Estimates, from a fitted model

ML-estimated low-frequency dielectric constant:
Fe$_{4}$O$_{25}$Re$_{3}$Sm$_{6}$Sr$_{4}$ | 21.4
BaZr$_{0.998}$Cr$_{0.002}$O$_{3}$ | 48.3
Cr$_{5}$CuO$_{26}$Ta$_{4}$ | 13.2
Ba2EuTaO6 | 36.1
Nb$_{2}$RbSe$_{9}$SmW | 17.3
La$_{1.74}$Y$_{0.26}$O$_{3}$ | 18.9
Mg$_{4}$N$_{6}$O$_{19}$ | 4.61
Bi$_{3}$Ca$_{4}$O$_{10}$Sc | 23.5
GaHgSe2 [I-42d] | 18.1
Ba2CaGe2O7 | 10.3
Zr$_{0.8}$Sc$_{0.2}$O$_{1.9091}$ | 24.7
O$_{6}$ScTaZn$_{2}$ | 23.6
EuO$_{6}$SnTa | 20.7
FeO$_{4}$Sc$_{2}$ | 14.1
Al2K11O11P | 8.1
Au$_{3}$Br$_{13}$Pb$_{2}$ | 9.4